Machine-learning estimates, not calculations

crystal	method	ideal work of separation [J m⁻²]
film of L12 Ni3Si (110) on face-centered cubic Pb (111)	estimated r²SCAN+rVV10	2.77
film of inverse perovskite Ti3AlN (110) on face-centered cubic Ac (110)	estimated r²SCAN+rVV10	2.71